Machine-learning estimates, not calculations

{"compound": "P63/mmc Zn(0001) on P42/nmc Nb4O5(201)", "method": "ML-r2SCAN+rVV10", "interfacial work of separation [J/m²]": 1.32}